NaNbN2 (Pbca), (102) surface / ML-r2SCAN meta-GGA / valence band maximum below the vacuum level: 3.4 eV
BiNi5Si (P2/m) / ML-r2SCAN meta-GGA / rigidity modulus: 46 GPa
BaMn2N2 (C2/c) / ML-r2SCAN meta-GGA (remark: without LO-TO splitting) / highest phonon wavenumber at q = 0 (without LO–TO splitting): 596 cm-1
Ho2ONI (I-4m2) / ML-r2SCAN+rVV10 / hole mass: 1.1 m₀
Hf3OZr (Cm) / ML-r2SCAN meta-GGA / compression modulus: 139 GPa
Hg4In5Se (R-3m) / ML-HSE06 hybrid DFT / predicted band gap: 0.0 eV
amorphous (Al2O3)0.61(Ta2O5)0.26(La2O3)0.13 / ML-r2SCAN with HSE06's shift (remark: a learned potential made the glass; this method failed a lab check) / predicted Tauc gap: 5.2 eV
In0.5Ga0.5As0.9375P0.0625/Ga0.75In0.25As heterostructure on GaAs(110) / ML-HSE06+SOC (remark: this method failed a lab check) / conduction band offset (In0.25Ga0.75As relative to In0.5Ga0.5As0.9375P0.0625): 0.1 eV
crystalline Hf3ZrN4/a-ZrO2 interface / ML-r2SCAN meta-GGA (remark: a learned potential made the glass; this method failed a lab check) / EWF: 3.5 eV
Ca5N5Tc (Pbcm) / ML-r2SCAN meta-GGA / CBM effective mass: 2.2 m₀
AsCoSc (210) (Pnma) / ML-r2SCAN meta-GGA / WF: 3.9 eV
ZnSe(110)–LaGa2 interface / ML-r2SCAN meta-GGA / interface energy: -0.6 J m⁻²
cubic TbHg(100) covered by monoclinic Ti8Se3(001) / ML-r2SCAN+rVV10 (remark: this method failed a lab check) / interface separation energy: 2.6 J m⁻²
Y2Mg2Cu2AuZn (P-4m2), Cu and Zn on each other's sites, charge: 0 / ML-r2SCAN meta-GGA / total energy change on exchanging the positions of two nearby atoms: -0.1 eV
MoSi-ended Mo3Si(001) (A15 type)–Re(0001) interface / ML-r2SCAN+rVV10 (remark: this method failed a lab check) / work of interfacial separation per unit area: 4.6 J m⁻²
amorphous As42S58 (at.%) / an ML model of a learned potential / mass per unit volume: 3.0 g/cm³